Machine-learning estimates, not calculations

a NbAs(001)/Th3N4(0001) stack was studied in surrogate r2SCAN+rVV10 (remark: this method failed a lab check: work of separation), where its work of separation equals 3.22 J/m².
Fddd TiSi2(010) on P6/mmm NbB2(0001) was studied in surrogate r2SCAN+rVV10, where its work of separation equals 4.19 J/m².
P63/mmc Ti3AlC2(0001) on Pn-3m SiC2N4(111) was studied in surrogate r2SCAN+rVV10 (remark: this method failed a lab check: work of separation), where its work of separation equals 2.46 J/m².
a ScSb(100)/rhombohedral CuAlO2(01-12) stack was studied in surrogate r2SCAN+rVV10 (remark: this method failed a lab check: work of separation), where its work of separation equals 0.77 J/m².
a Nb(110)/Ta3Al2C(100) stack was studied in surrogate r2SCAN+rVV10, where its work of separation equals 4.4 J/m².
Within surrogate r2SCAN+rVV10, TiAl(101) on Sr-ended SrVO3(001) (remark: this method has passed no lab check, and failed one on pairs that react) is found to have a work of separation of 1.02 J/m².
R-3c GaF3(0001) on P-3m1 CaCd2Sb2(10-11) was studied in surrogate r2SCAN+rVV10, where its work of separation equals 1.44 J/m².
Ru(0001) on YB6(111) (calcium hexaboride structure) was studied in surrogate r2SCAN+rVV10 (remark: this method has passed no lab check, and failed one on pairs that react), where its work of separation equals 3.47 J/m².
P6422 TaSi2(0001) on R-3m KSmS2(10-14) was studied in surrogate r2SCAN+rVV10 (remark: this method failed a lab check: work of separation), where its work of separation equals 1.15 J/m².
Within surrogate r2SCAN+rVV10, a Tm(10-10)/SrMoO4(001) stack (remark: this method failed a lab check: work of separation) is found to have a work of separation of 2.16 J/m².
Within surrogate r2SCAN+rVV10, P6/mmm TaB2(0001) on R-3m Y2C(10-14) is found to have a work of separation of 3.09 J/m².
a Co2MnSn(100)/Cu2ZnGeTe4(001) stack was studied in surrogate r2SCAN+rVV10 (remark: this method failed a lab check: work of separation), where its work of separation equals 2.45 J/m².
a PrN(100)/GeAsSe(001) stack was studied in surrogate r2SCAN+rVV10, where its work of separation equals 0.5 J/m².
Within surrogate r2SCAN+rVV10, a hexagonal Co(0001)/TaON(11-1) stack (remark: this method failed a lab check: work of separation) is found to have a work of separation of 2.06 J/m².
Within surrogate r2SCAN+rVV10, a Pt2Si3(0001)/La4O4Se3(100) stack (remark: this method failed a lab check: work of separation) is found to have a work of separation of 1.09 J/m².
Within surrogate r2SCAN+rVV10, an In(110)/B6O(01-12) stack (remark: this method failed a lab check: work of separation) is found to have a work of separation of 2.1 J/m².
Within surrogate r2SCAN+rVV10, a LiGa(100)/Hf(10-10) stack is found to have a work of separation of 2.53 J/m².
Within surrogate r2SCAN+rVV10, AgMg(110) on ZrSi(111) (remark: this method has passed no lab check, and failed one on pairs that react) is found to have a work of separation of 2.08 J/m².
an InPO4(112)/KCl(100) stack was studied in surrogate r2SCAN+rVV10, where its work of separation equals 0.42 J/m².
Within surrogate r2SCAN+rVV10, I4/mcm TiSb2(110) on C2/m Ga2O3(100) (remark: this method failed a lab check: work of separation) is found to have a work of separation of 0.43 J/m².
an YCo5(11-21)/Ni2In3(01-11) stack was studied in surrogate r2SCAN+rVV10, where its work of separation equals 2.8 J/m².
a LaSeF(0001)/CaZn2P2(10-11) stack was studied in surrogate r2SCAN+rVV10, where its work of separation equals 0.73 J/m².
Within surrogate r2SCAN+rVV10, a Zr2InN(0001)/MoN(11-20) stack is found to have a work of separation of 4.51 J/m².
a LuPd(110)/PtCoO2(0001) stack was studied in surrogate r2SCAN+rVV10, where its work of separation equals 5.34 J/m².